Estimated by a model fitted to DFT

Calculations on cubic RuSi(110)/β-PbF2(110) with ML-estimated r2SCAN+rVV10 yield an ideal work of separation (W_sep) of 0.75 J/m². Calculations on R-3c InF3(10-14) on I4/mcm Ba3SiO5(112) with ML-estimated r2SCAN+rVV10 yield an ideal work of separation (W_sep) of 1.17 J/m². Calculations on Fm-3m NbN(100) on I4/m Ti5Te4(100) with ML-estimated r2SCAN+rVV10 yield an ideal work of separation (W_sep) of 0.62 J/m². With ML-estimated r2SCAN+rVV10, we obtain for cubic Ta3Al2C(110)/fcc Th(110) an ideal work of separation (W_sep) of 3.45 J/m². With ML-estimated r2SCAN+rVV10, we obtain for cubic TiN(100)/orthorhombic GeSe(100) (remark: this method failed a lab check: work of separation) an ideal work of separation (W_sep) of 0.83 J/m². Calculations on cubic BaF2(111)/palmierite-type Ba3V2O8(0001) with ML-estimated r2SCAN+rVV10 yield an ideal work of separation (W_sep) of 0.34 J/m². With ML-estimated r2SCAN+rVV10, we obtain for tetragonal Nb4O5(101)/hexagonal CdS(10-10) (remark: this method failed a lab check: work of separation) an ideal work of separation (W_sep) of 1.55 J/m². Calculations on Fm-3m HfC(100) on I4/mmm NbGa3(001) with ML-estimated r2SCAN+rVV10 yield an ideal work of separation (W_sep) of 2.43 J/m². With ML-estimated r2SCAN+rVV10, we obtain for orthorhombic CaAg(001)/hexagonal Pd2Si(0001) an ideal work of separation (W_sep) of 2.33 J/m². With ML-estimated r2SCAN+rVV10, we obtain for C15 HfMo2(100)/cubic Si(100) (remark: this method failed a lab check: work of separation) an ideal work of separation (W_sep) of 5.1 J/m². Calculations on I4/mcm Zr2Ni(211) on Fm-3m Co(111) with ML-estimated r2SCAN+rVV10 yield an ideal work of separation (W_sep) of 4.23 J/m². Calculations on trigonal TiSe2(0001)/hexagonal Hf(10-10) with ML-estimated r2SCAN+rVV10 yield an ideal work of separation (W_sep) of 2.29 J/m².